# Machine-learning estimates for possibly hypothetical materials (not calculations)

[ML-r2SCAN meta-GGA] orthorhombic Mg₃UAs₄ (space group Cmmm, No. 65), (021) slab: valence band maximum below the vacuum level = 4.68 eV
[ML-r²SCAN+U] KNbAl2O6 (space group Pa-3), (100) surface: valence band maximum below the vacuum level = 5.31 eV
[ML-r²SCAN+rVV10] orthorhombic Cu₂MgTeSe₄ (space group Pmn2₁, No. 31), (210) slab: valence band maximum below the vacuum level = 5.05 eV
[ML-r2SCAN meta-GGA] hexagonal RbPb₃SiSe₄Br₃ (space group P6₃, No. 173), (101̄0) slab: valence band maximum below the vacuum level = 5.57 eV
[ML-r²SCAN+rVV10] rhombohedral Ge₃Se₂Br₂ (space group R3̄m, No. 166), (0001) slab: valence band maximum below the vacuum level = 5.47 eV
[ML-r2SCAN meta-GGA] Mg2Sb2S5 (space group P-3m1), (0001) surface: valence band maximum below the vacuum level = 6.01 eV
[ML-r2SCAN meta-GGA] tetragonal NaNp₅S₈ (space group I4̄, No. 82), (100) slab: valence band maximum below the vacuum level = 3.80 eV
[ML-r²SCAN+rVV10] monoclinic AgAl₃As₂Te₂ (space group C2, No. 5), (203̄) slab: valence band maximum below the vacuum level = 5.43 eV
[ML-r2SCAN meta-GGA] tetragonal lanthanum oxyfluoride (space group P4/nmm, No. 129), (001) slab: valence band maximum below the vacuum level = 6.39 eV
[ML-r²SCAN+D4] monoclinic AgGe₂AsS₆ (space group C2/c, No. 15), (112) slab: valence band maximum below the vacuum level = 5.88 eV
[ML-r²SCAN+rVV10] monoclinic CaTiAsS₃O₂ (space group C2/m, No. 12), (710) slab: valence band maximum below the vacuum level = 5.65 eV
[ML-r2SCAN meta-GGA] rhombohedral bismuth(III) sulfide (space group R3̄c, No. 167), (0001) slab: valence band maximum below the vacuum level = 6.02 eV
[ML-r2SCAN meta-GGA] monoclinic bismuth scandate (space group C2/c, No. 15), (111) slab: valence band maximum below the vacuum level = 5.43 eV
[ML-r²SCAN+rVV10] monoclinic C₄H₄Cl₆Ga₂N₂ (space group P2₁/c, No. 14), (010) slab: valence band maximum below the vacuum level = 7.50 eV
[ML-r2SCAN meta-GGA] monoclinic monocalcium aluminate (space group P2₁, No. 4), (101̄) slab: valence band maximum below the vacuum level = 6.22 eV
[ML-r²SCAN+rVV10] cubic Rb₃P₆N₁₁ (space group P4₁32, No. 213), (211) slab: valence band maximum below the vacuum level = 4.32 eV